# Output of a DFT surrogate for real and hypothetical materials (not simulated directly)

We ran ML-DFT-HSE06 on YBi15O24 (Pm) and found that its estimated energy gap is 2.63 eV. When SiAs$_2$Pt$_2$S$_7$ (I-42m, #121) (calculated at 300 K) is calculated with ML-r2SCAN+rVV10, the k$_L$ (no isotope scattering) is 5.1 W m⁻¹ K⁻¹. When hexagonal boron nitride (0001) with a NbBO$_4$ (100) overlayer is calculated with ML-r2SCAN+rVV10 with HSE06 band edges, the VBO (NbBO$_4$ − BN) is -2.39 eV. When a (01-15)-oriented AgBi$_3$ surface (R-3m, #166) is calculated with ML-r2SCAN+rVV10, the work function Φ is 4.16 eV.